{"compound": "amorphous LaAlSiOx (La:Al:Si = 51:34:15)", "method": "ML-HSE06 hybrid DFT", "remark": "a learned potential made the glass", "predicted electronic gap counting tail states [eV]": 5.32}
{"compound": "amorphous Ge–Si–Sb–Se (21 at.% Ge, 52 at.% Si, 20 at.% Sb and 7 at.% Se)", "method": "ML-r2SCAN+D3", "remark": "a learned potential made the glass", "predicted energy gap excluding band tails [eV]": 1.37}
{"compound": "amorphous Ge–Si–Te–S (28 at.% Ge, 15 at.% Si, 6 at.% Te and 51 at.% S)", "method": "ML-HSE06 hybrid DFT", "remark": "a learned potential made the glass", "predicted energy gap excluding band tails [eV]": 2.41}
{"compound": "amorphous Ga–Ge–As–Te–S (7 at.% Ga, 21 at.% Ge, 7 at.% As, 20 at.% Te and 45 at.% S)", "method": "ML-r2SCAN+D3", "remark": "a learned potential made the glass", "predicted energy gap excluding band tails [eV]": 1.50}
{"compound": "amorphous Si-Ta-Al-O-N (cation ratio Si:Ta:Al = 60:34:6, N/(N+O) = 0.35)", "method": "ML-HSE06 hybrid DFT", "remark": "a learned potential made the glass", "predicted electronic gap counting tail states [eV]": 3.34}
{"compound": "amorphous Ga28Se72", "method": "ML-HSE06 hybrid DFT", "remark": "a learned potential made the glass", "predicted energy gap excluding band tails [eV]": 1.96}
{"compound": "amorphous Ge–Te–S (3 at.% Ge, 53 at.% Te and 44 at.% S)", "method": "ML-r2SCAN+D3", "remark": "a learned potential made the glass", "predicted energy gap excluding band tails [eV]": 1.04}
{"compound": "amorphous Si80Al20 oxide", "method": "ML-r2SCAN meta-GGA", "remark": "a learned potential made the glass", "predicted electronic gap counting tail states [eV]": 4.99}
{"compound": "amorphous As26Sb21Si11S36Te6", "method": "ML-r2SCAN+D3", "remark": "a learned potential made the glass", "predicted energy gap excluding band tails [eV]": 1.56}
{"compound": "amorphous Si-Sr-Y-O-N (cation ratio Si:Sr:Y = 50:45:5, N/(N+O) = 0.15)", "method": "ML-HSE06 hybrid DFT", "remark": "a learned potential made the glass", "predicted electronic gap counting tail states [eV]": 4.30}
{"compound": "amorphous Si-Sc-Al-Mg-O-N (cation ratio Si:Sc:Al:Mg = 44:27:17:12, N/(N+O) = 0.16)", "method": "ML-r2SCAN meta-GGA", "remark": "a learned potential made the glass", "predicted electronic gap counting tail states [eV]": 3.45}
{"compound": "amorphous Si56La41Y3 oxide", "method": "ML-HSE06 hybrid DFT", "remark": "a learned potential made the glass", "predicted electronic gap counting tail states [eV]": 5.78}
{"compound": "amorphous Si–Te–S (21 at.% Si, 24 at.% Te and 55 at.% S)", "method": "ML-HSE06 hybrid DFT", "remark": "a learned potential made the glass", "predicted energy gap excluding band tails [eV]": 2.27}
{"compound": "amorphous GeScOx (Ge:Sc = 71:29)", "method": "ML-HSE06 hybrid DFT", "remark": "a learned potential made the glass", "predicted electronic gap counting tail states [eV]": 4.77}
{"compound": "amorphous SiMgTaScOx (Si:Mg:Ta:Sc = 42:31:14:13)", "method": "ML-r2SCAN meta-GGA", "remark": "a learned potential made the glass", "predicted electronic gap counting tail states [eV]": 4.15}
{"compound": "amorphous Al54Ta31Si15 oxide", "method": "ML-HSE06 hybrid DFT", "remark": "a learned potential made the glass", "predicted electronic gap counting tail states [eV]": 4.99}
{"compound": "amorphous As–Sb–Se (30 at.% As, 18 at.% Sb and 52 at.% Se)", "method": "ML-HSE06 hybrid DFT", "remark": "a learned potential made the glass", "predicted energy gap excluding band tails [eV]": 1.96}
{"compound": "amorphous Ga–Ge–Te–S (24 at.% Ga, 37 at.% Ge, 12 at.% Te and 27 at.% S)", "method": "ML-HSE06 hybrid DFT", "remark": "a learned potential made the glass", "predicted energy gap excluding band tails [eV]": 1.82}
{"compound": "amorphous Sb58Y42 oxide", "method": "ML-HSE06 hybrid DFT", "remark": "a learned potential made the glass", "predicted electronic gap counting tail states [eV]": 4.01}
{"compound": "amorphous Si-La-O-N (cation ratio Si:La = 56:44, N/(N+O) = 0.14)", "method": "ML-HSE06 hybrid DFT", "remark": "a learned potential made the glass", "predicted electronic gap counting tail states [eV]": 4.77}
{"compound": "amorphous SrSiLaOx (Sr:Si:La = 72:15:13)", "method": "ML-HSE06 hybrid DFT", "remark": "a learned potential made the glass", "predicted electronic gap counting tail states [eV]": 4.26}
{"compound": "amorphous Sn–As–Se–S (14 at.% Sn, 29 at.% As, 15 at.% Se and 42 at.% S)", "method": "ML-r2SCAN+D3", "remark": "a learned potential made the glass", "predicted energy gap excluding band tails [eV]": 1.69}
{"compound": "amorphous Ge–Si–As–Se–S (17 at.% Ge, 9 at.% Si, 7 at.% As, 53 at.% Se and 14 at.% S)", "method": "ML-r2SCAN+D3", "remark": "a learned potential made the glass", "predicted energy gap excluding band tails [eV]": 1.92}
{"compound": "amorphous Si-Mg-O-N (cation ratio Si:Mg = 84:16, N/(N+O) = 0.36)", "method": "ML-HSE06 hybrid DFT", "remark": "a learned potential made the glass", "predicted electronic gap counting tail states [eV]": 4.47}
{"compound": "amorphous As–Se–S (35 at.% As, 52 at.% Se and 13 at.% S)", "method": "ML-r2SCAN+D3", "remark": "a learned potential made the glass", "predicted energy gap excluding band tails [eV]": 1.73}
{"compound": "amorphous Ga-La-O-N (cation ratio Ga:La = 89:11, N/(N+O) = 0.29)", "method": "ML-HSE06 hybrid DFT", "remark": "a learned potential made the glass", "predicted electronic gap counting tail states [eV]": 3.35}
{"compound": "amorphous Ta44Al41Sc15 oxide", "method": "ML-r2SCAN meta-GGA", "remark": "a learned potential made the glass", "predicted electronic gap counting tail states [eV]": 3.86}
{"compound": "amorphous Ge-Zr-O-N (cation ratio Ge:Zr = 90:10, N/(N+O) = 0.32)", "method": "ML-HSE06 hybrid DFT", "remark": "a learned potential made the glass", "predicted electronic gap counting tail states [eV]": 3.44}
{"compound": "amorphous Al-Si-O-N (cation ratio Al:Si = 53:47, N/(N+O) = 0.19)", "method": "ML-r2SCAN meta-GGA", "remark": "a learned potential made the glass", "predicted electronic gap counting tail states [eV]": 3.64}
{"compound": "amorphous TaAlLaSiOx (Ta:Al:La:Si = 33:31:27:9)", "method": "ML-r2SCAN meta-GGA", "remark": "a learned potential made the glass", "predicted electronic gap counting tail states [eV]": 4.10}
{"compound": "amorphous Al-Ge-O-N (cation ratio Al:Ge = 59:41, N/(N+O) = 0.07)", "method": "ML-HSE06 hybrid DFT", "remark": "a learned potential made the glass", "predicted electronic gap counting tail states [eV]": 4.29}
{"compound": "amorphous Mg52Ni48 oxide", "method": "ML-HSE06 hybrid DFT", "remark": "a learned potential made the glass", "predicted electronic gap counting tail states [eV]": 4.12}